All results below come from a machine-learned surrogate that estimates what the named method would give; none is a calculation or measurement. Some random noise has been added.

The ML-HSE06 hybrid DFT number for the binding energy (positive if they attract) (between neutral defects) of a defect pair of a substitutional antimony impurity at the nitrogen site and gold in an interstitial position in h-boron nitride is about 0.8 eV.
The ML-r2SCAN+rVV10 functional places the relaxed work of separation (cost per unit area of detaching the film, with the impurity on the more favourable face) for Ce(111)/ZrC(001) with Cl at an areal density of 13.6 nm^-2 between film and substrate (remark: this method has passed no lab check, and failed one on pairs that react) at about 0.78 J m-2.
The ML-HSE06 hybrid DFT functional places the Eb (neutral defects, energy released on pairing) for a complex of an aluminum interstitial and a substitutional zinc atom in Si (silicon) at 2.4 eV.
Using ML-HSE06 hybrid DFT, we find that the pairing energy for neutral defects (positive if bound) for a Se–H defect pair (Se$_\text{Si}$–H$_\text{Si}$) in diamond cubic Si is 3.0 eV.
The short answer is that the ML-HSE06 hybrid DFT association energy (positive means attraction) for neutral pair from neutral constituents for interstitial nitrogen complexed with interstitial vanadium in diamond-cubic germanium is 2.69 eV.
The ML-HSE06 hybrid DFT number for the association energy (positive means attraction) for neutral defects of N<sub>i</sub>-B<sub>i</sub> in monoclinic HfO<sub>2</sub> is about 4.9 eV.
